Estimates for ideal, clean interfaces

Q: What does surrogate r2SCAN+rVV10 give for the Pd3S(110)/Cu(111) interface?
A: The work of separation is 2.53 J/m².

Task: estimate the surrogate r2SCAN+rVV10 result for the Ta3Al2C(110)/YZn(110) interface.
Answer: work of separation 3.34 J/m²